Rough figures, taken from calculations and perturbed at random

When the complex formed by O-site S and the Hf vacancy in monoclinic HfO<sub>2</sub> (space group P2<sub>1</sub>/c) is calculated with approximate hybrid DFT (HSE06) (remark: S_O–v_Hf(0) can rearrange into a lower defect; S_O–v_Hf can rearrange into a lower defect), the (-2/0) transition level above the valence band is 3.32 eV.